Estimates, from a fitted model

Columns: ML-estimated band gap [electron volts]; ML-estimated formation energy [eV/at.]; ML-estimated Vickers hardness [GPa]; ML-estimated Debye temperature [kelvin]
Sn0.3Ge0.7P is 0.72, -0.11, 3.02, 301
Ba4Fe2Te5I2Cl2 is 1.11, -1.55, 1.41, 163
SnSrSi₂O₆ is 4.31, -2.88, 6.2, 399
BaAlBO₃Cl₀.₁₂F₁.₈₈ is 7.46, -3.46, 4.13, 414
SbAsSe₂O₈ is 4.00, -1.19, 3.71, 288
RbIn₀.₉Ga₀.₁S₂ is 3.14, -1.15, 1.32, 193
EuAl₂Te₄ is 1.87, -1.04, 1.70, 178
Cu₂CdGe₀.₂Sn₀.₈Se₄ is 0.97, -0.43, 2.13, 224
Cu₃TeS₆ is 1.50, -0.17, 2.87, 278
Na3Fe2CoN3O10 is 2.01, -1.15, 2.28, 376
ZnRbCl₃ (P6₃/mmc) is 6.15, -1.84, 0.64, 171
Pb₀.₁₃Sn₀.₈₇S₀.₉₂ is 1.04, -0.48, 0.75, 211
Cu₀.₄₂Bi₂Se₂.₈₅O₀.₁₅ is 0.58, -0.35, 1.16, 161
Cu3As0.54Sb0.46S4 is 1.05, -0.26, 2.62, 313
Bi₂₄TaO₄₁ is 3.05, -1.33, 3.29, 231
Ba₀.₂Mg₀.₈F₂ is 10.36, -3.94, 3.06, 457